Estimated by a model fitted to DFT

Compound; System; Method; Remark; Transition level ε(-2/-3) measured from the VBM [eV]
corundum (aluminium oxide); nearest-neighbor Sc_{Al}–B_{Al} pair; ML-HSE06; shallow levels aren't counted; 7.97